Estimates for ideal, clean interfaces

{"compound": "Pm-3m VTc(100) on top of F-43m LiZnN(100)", "method": "surrogate r²SCAN+rVV10", "remark": "this method failed a lab check: work of separation", "ideal work of separation (W_sep) [J/m^2]": 3.67}
{"compound": "Cu(111)/Hf-terminated SrHfO3(101) (orthorhombic perovskite type)", "method": "surrogate r²SCAN+rVV10", "remark": "this method failed a lab check: a work of adhesion's change between two substrates", "separation work [J/m^2]": 1.26}
{"compound": "P6/mmm NdGa2(0001) on top of P42/mnm CrO2(100)", "method": "surrogate r²SCAN+rVV10", "ideal work of separation (W_sep) [J/m^2]": 3.58}
{"compound": "Fm-3m Co2FeGa(100) on top of P-4m2 Ga2AsP(100) [zincblende (110)]", "method": "surrogate r²SCAN+rVV10", "remark": "this method failed a lab check: work of separation", "ideal work of separation (W_sep) [J/m^2]": 2.58}